Estimated by a model fitted to DFT

Pnma Nb2C(100) on Pnma MoGe2(001) by estimated r²SCAN+rVV10 => work of separation W<sub>sep</sub> 3.67 J m-2
Ti(0001) on a MoSi-terminated Mo<sub>3</sub>Si(001) substrate by estimated r²SCAN+rVV10 (remark: this method has passed no lab check, and failed one on pairs that react) => work of separation W<sub>sep</sub> 4.75 J m-2
I4/mmm WSi<sub>2</sub>(001)/Cmcm ScGe(111) interface by estimated r²SCAN+rVV10 => work of separation W<sub>sep</sub> 2.44 J m-2
Im-3m Cr(100) on P6/mmm TaB2(10-11) by estimated r²SCAN+rVV10 => work of separation W<sub>sep</sub> 3.53 J m-2